Properties predicted by machine learning for known or invented materials (not simulated directly)

Crystal  Theory  Remark  Static dielectric constant
a-Ge<sub>44</sub>Se<sub>27</sub>Al<sub>25</sub>Si<sub>4</sub>  ML-r²SCAN  a learned potential made the glass  15.9